Compound; Symmetry; Case; Method; Remark; ε(+1/0) − Ev [eV]
InSiP3; Pnma; phosphorus vacancy (V(P)); ML-DD-RSH-CAM; further charges may be stable; 0.28
ordered Ga0.5Al0.5P; I-42d; aluminum self-interstitial (Al(i)); ML-r²SCAN with HSE06 band edges; further charges may be stable; 2.23